To the reader: each result here is what a machine-learned model estimates the named functional would give, not a calculation or measurement. Some random noise has been added.

This section concerns Cu (001) deposited over 1.1e15 atoms/cm² of boron on MnP-type NiSi (011) (remark: not checked against measurements), whose separation energy per unit area (after relaxation, impurity kept on the side that minimizes the energy) in estimated r2SCAN is 2.5 J/m2.
Within estimated r2SCAN, the segregation energy (final minus initial energy as the dopant leaves the semiconductor interior for the best interface site) for Au3Cu on Si (100) with one magnesium atom in place of a host Si atom at the interface (remark: an idealized interface) comes to about -1.8 eV.
In estimated HSE06, the pairing energy for neutral defects (energy released on pairing) associated with a nearest-neighbor Cl_S–As_S pair in tungstenite (tungsten disulfide) (P6₃/mmc, No. 194) is about 1.4 eV.
Estimated HSE06 predicts the binding energy (positive if they attract) (between neutral defects) for As on Ge's site next to interstitial Sc in alpha-quartz GeO2 (P3121) to be about 2.3 eV.
Entry for In on Ge's site next to N on Ge's site in diamond-cubic Ge (Fd-3m): estimated HSE06 binding energy of the complex (> 0 is attractive) for neutral defects = 1.9 eV.
In this work, the attachment energy (one extra neutral interstitial joining a neutral cluster, positive if bound) for the complex formed when an interstitial vanadium atom joins a vacancy decorated with one B on adjacent substitutional sites in Si at the estimated HSE06 level is 3.9 eV.
The predicted E_bind (neutral defects, energy cost of separating the pair) for a pair made of chlorine in an interstitial position and nitrogen in an interstitial position in 2H-S2W, using estimated HSE06, is 0.6 eV.
Evaluating the binding energy (positive if they attract) (between neutral defects) for a substitutional Sn atom complexed with a C interstitial in Ge (germanium) with estimated HSE06 gives 0.7 eV.
